Estimated by a model fitted to DFT

- Fm-3m DyH2(110) on R-3m KNdS2(10-14): estimated r2SCAN+rVV10 (remark: this method failed a lab check: work of separation) work of separation 0.8 J m-2
- Ag(111) on Ti-ended CaTiO3(010) (orthorhombic perovskite structure): estimated r2SCAN+rVV10 (remark: this method failed a lab check: a work of adhesion's change between two substrates) work of separation 0.8 J m-2
- tetrairon nitride (110) [Pm$\bar{3}$m]/Ru$_{2}$Si(010) [Pnma] interface: estimated r2SCAN+rVV10 work of separation 4.6 J m-2
- Nb$_{3}$Pt(100) [Pm$\bar{3}$n]/LaGa$_{2}$(0001) [P6/mmm] interface: estimated r2SCAN+rVV10 work of separation 3.5 J m-2
- Ti$_{3}$AlN(110) [Pm$\bar{3}$m]/Pb$_{2}$OClF(010) [Cmme] interface: estimated r2SCAN+rVV10 (remark: this method failed a lab check: work of separation) work of separation 1.4 J m-2
- zirconium nitride (100) [Fm$\bar{3}$m]/gadolinium niobate (110) [C2/c] interface: estimated r2SCAN+rVV10 (remark: this method failed a lab check: work of separation) work of separation 1.4 J m-2
- Cmcm Nb2B3(010) on R-3m Ba2PCl(10-14): estimated r2SCAN+rVV10 (remark: this method failed a lab check: work of separation) work of separation 1.4 J m-2
- zinc(0001) [P6$_{3}$/mmc]/arsenic telluride (001) [C2/m] interface: estimated r2SCAN+rVV10 (remark: this method failed a lab check: work of separation) work of separation 0.5 J m-2
- Fdd2 Y3Ge5(010) on Fd-3m Bi2Ir2O7(100): estimated r2SCAN+rVV10 work of separation 2.6 J m-2
- P6/mmm YB2(10-11) on P42/mnm SnO2(100): estimated r2SCAN+rVV10 (remark: this method failed a lab check: work of separation) work of separation 4.4 J m-2
- germanium dioxide (0001) (quartz type)/ruthenium aluminide (110) interface: estimated r2SCAN+rVV10 (remark: this method failed a lab check: a work of adhesion's change between two substrates) work of separation 0.6 J m-2
- copper tungsten sulfide (001) [I$\bar{4}$2m]/iron disulfide (100) [Pa$\bar{3}$] interface: estimated r2SCAN+rVV10 work of separation 0.7 J m-2
- tin sesquisulfide (101) [Pnma]/gallium phosphide (110) [F$\bar{4}$3m] interface: estimated r2SCAN+rVV10 work of separation 0.4 J m-2
- yttrium sesquicarbide (100) [I$\bar{4}$3d]/HfW$_{2}$(100) [Fd$\bar{3}$m] interface: estimated r2SCAN+rVV10 work of separation 3.5 J m-2
- vanadium(100) [Im$\bar{3}$m]/thallium indium diselenide (211) [I4/mcm] interface: estimated r2SCAN+rVV10 (remark: this method failed a lab check: work of separation) work of separation 2.7 J m-2
- Gd$_{2}$BiO$_{2}$(101) [I4/mmm]/technetium(10$\bar{1}$0) [P6$_{3}$/mmc] interface: estimated r2SCAN+rVV10 work of separation 2.3 J m-2
- CuZn(110) on Si-ended W5Si3(110) (W5Si3 structure): estimated r2SCAN+rVV10 (remark: this method has passed no lab check, and failed one on pairs that react) work of separation 2.5 J m-2
- SrPd$_{2}$(111) [Fd$\bar{3}$m]/lead(111) [Fm$\bar{3}$m] interface: estimated r2SCAN+rVV10 work of separation 1.7 J m-2
- cadmium tin arsenide (110) [I$\bar{4}$2d]/Si$_{2}$CN$_{4}$(100) [Aea2] interface: estimated r2SCAN+rVV10 work of separation 0.8 J m-2
- potassium phosphide (10$\bar{1}$0) [P6$_{3}$/mmc]/BaMg$_{2}$Bi$_{2}$(0001) [P$\bar{3}$m1] interface: estimated r2SCAN+rVV10 work of separation 0.7 J m-2
- Nb$_{3}$Al$_{2}$C(100) [P4$_{1}$32]/PdGa(100) [P2$_{1}$3] interface: estimated r2SCAN+rVV10 work of separation 3.3 J m-2
- silicon carbide (10$\bar{1}$0) (4H type)/chromium(110) interface: estimated r2SCAN+rVV10 (remark: this method failed its lab check) work of separation 3.5 J m-2
- gold(100) [Fm$\bar{3}$m]/titanium ditelluride (0001) [P$\bar{3}$m1] interface: estimated r2SCAN+rVV10 work of separation 1 J m-2
- Cmce BaB2Se6(001) on F-43m GaP(110): estimated r2SCAN+rVV10 work of separation 0.3 J m-2
- hafnium oxide (210) (polar orthorhombic hafnia type)/Cu$_{3}$Au(111) interface: estimated r2SCAN+rVV10 (remark: this method failed a lab check: a work of adhesion's change between two substrates) work of separation 1 J m-2
- Nb$_{3}$B$_{2}$(100) [P4/mbm]/silver gallium telluride (101) [I$\bar{4}$2d] interface: estimated r2SCAN+rVV10 (remark: this method failed a lab check: work of separation) work of separation 2.4 J m-2
- TaIr$_{3}$(111) [Pm$\bar{3}$m]/Ti$_{2}$GaC(0001) [P6$_{3}$/mmc] interface: estimated r2SCAN+rVV10 work of separation 5.6 J m-2
- Pnnm PtO2(010) on R-3c IrF3(10-11): estimated r2SCAN+rVV10 work of separation 1.3 J m-2
- Cu$_{2}$SiS$_{3}$(010) [Cc]/zinc diselenide (110) [Pa$\bar{3}$] interface: estimated r2SCAN+rVV10 work of separation 0.6 J m-2
- P63/mcm Zr5Al3C(10-10) on P4/nmm SrTiN2(001): estimated r2SCAN+rVV10 (remark: this method failed a lab check: work of separation) work of separation 1.4 J m-2
- tungsten carbide (11$\bar{2}$0) [P$\bar{6}$m2]/tantalum(V) nitride (001) [Cmcm] interface: estimated r2SCAN+rVV10 (remark: this method failed a lab check: work of separation) work of separation 3.8 J m-2
- Fm-3m Pb(111) on Cmcm CaTi2O4(010): estimated r2SCAN+rVV10 work of separation 1.3 J m-2